a-N-Ta-Si (34 at.% Ta and 26 at.% Si, balance N, mass density 2.821 g cm⁻³) was studied in ML-r2SCAN+rVV10 (remark: a learned potential made the glass), where its Young's modulus (Y) equals 234 GPa.
Within ML-r2SCAN+rVV10, amorphous silicon boron zinc aluminum oxide (B/(Si+B+Zn+Al) = 0.21, Zn/(Si+B+Zn+Al) = 0.18, Al/(Si+B+Zn+Al) = 0.09) (remark: a learned potential made the glass) is found to have a Young's modulus (Y) of 57 GPa.
Within ML-r2SCAN+rVV10, a-SiBYAlON (19.9 at.% Si, 12 at.% B, 5.4 at.% Y, 4.2 at.% Al, 31 at.% O and 27.5 at.% N) (remark: a learned potential made the glass) is found to have a Young's modulus (Y) of 123 GPa.
a-Si0.2C0.8:H (40 at.% H, mass density 1.973 g cm⁻³) was studied in ML-r2SCAN+rVV10 (remark: a learned potential made the glass), where its Young's modulus (Y) equals 111 GPa.
Within ML-r2SCAN+rVV10, amorphous Sb17Te22Se61 (remark: a learned potential made the glass) is found to have a Young's modulus (Y) of 17.6 GPa.
Within ML-r2SCAN+rVV10, a-Ta-Si (43 at.% Si, balance Ta, mass density 2.343 g cm⁻³) (remark: a learned potential made the glass) is found to have a Young's modulus (Y) of 209 GPa.
a-Se-Ga-Ag (15 at.% Ga and 11 at.% Ag, balance Se) was studied in ML-r2SCAN+rVV10 (remark: a learned potential made the glass), where its Young's modulus (Y) equals 23.8 GPa.
Within ML-r2SCAN+rVV10, amorphous Si65Mg23Sr12 oxide (remark: a learned potential made the glass) is found to have a Young's modulus (Y) of 74 GPa.
Within ML-r2SCAN+rVV10, amorphous gallium magnesium oxide (Ga0.84Mg0.16O1.42) (remark: a learned potential made the glass) is found to have a Young's modulus (Y) of 116 GPa.
amorphous Zn81In16Sn3 oxide was studied in ML-r2SCAN+rVV10 (remark: a learned potential made the glass), where its Young's modulus (Y) equals 96 GPa.
Within ML-r2SCAN+rVV10, amorphous Si50B37Li13 oxide (remark: a learned potential made the glass) is found to have a Young's modulus (Y) of 49.1 GPa.
amorphous Zr31Ti29W25Ga15 oxide was studied in ML-r2SCAN+rVV10 (remark: a learned potential made the glass), where its Young's modulus (Y) equals 86 GPa.
Within ML-r2SCAN+rVV10, a-Zr-W-H (24 at.% W and 15 at.% H, balance Zr, mass density 2.447 g cm⁻³) (remark: a learned potential made the glass) is found to have a Young's modulus (Y) of 107 GPa.
amorphous Se oxynitride with 59% N was studied in ML-r2SCAN+rVV10 (remark: a learned potential made the glass), where its Young's modulus (Y) equals 29.4 GPa.
Co-Mo-Zr-Al metallic glass (29 at.% Mo, 27 at.% Zr and 10 at.% Al, balance Co) was studied in ML-DFT (r2SCAN) (remark: a learned potential made the glass; the modulus is about 15% above a fully relaxed glass's), where its Young's modulus (Y) equals 120 GPa.
a-Ge-Te-S (37 at.% Te and 18 at.% S, balance Ge) was studied in ML-r2SCAN+rVV10 (remark: a learned potential made the glass), where its Young's modulus (Y) equals 27.6 GPa.
amorphous Mo36B52Fe12 was studied in ML-DFT (r2SCAN) (remark: a learned potential made the glass; the modulus is about 15% above a fully relaxed glass's), where its Young's modulus (Y) equals 264 GPa.
Within ML-r2SCAN+rVV10, amorphous niobium zirconium silicon oxide (Zr/(Nb+Zr+Si) = 0.26, Si/(Nb+Zr+Si) = 0.2) (remark: a learned potential made the glass) is found to have a Young's modulus (Y) of 78 GPa.
a-AlHfSiON (14.2 at.% Al, 13.4 at.% Hf, 13 at.% Si, 29.7 at.% O and 29.7 at.% N) was studied in ML-r2SCAN+rVV10 (remark: a learned potential made the glass), where its Young's modulus (Y) equals 168 GPa.
amorphous tungsten tin silicon oxide (W0.92Sn0.06Si0.02O2.92) was studied in ML-r2SCAN+rVV10 (remark: a learned potential made the glass), where its Young's modulus (Y) equals 40.1 GPa.
Within ML-DFT (r2SCAN), Ni-Fe-Hf metallic glass (38 at.% Fe and 13 at.% Hf, balance Ni) (remark: a learned potential made the glass; the modulus is about 15% above a fully relaxed glass's) is found to have a Young's modulus (Y) of 132 GPa.
amorphous Ga44Ag22Au18Zn16 oxide was studied in ML-r2SCAN+rVV10 (remark: a learned potential made the glass), where its Young's modulus (Y) equals 78 GPa.
Within ML-r2SCAN+rVV10, a-Si-Sb-Te-Ge (31 at.% Sb, 21 at.% Te and 15 at.% Ge, balance Si) (remark: a learned potential made the glass) is found to have a Young's modulus (Y) of 43.1 GPa.
Within ML-r2SCAN+rVV10, amorphous H38N28Si15B19 at 2.217 g/cm³ (remark: a learned potential made the glass) is found to have a Young's modulus (Y) of 131 GPa.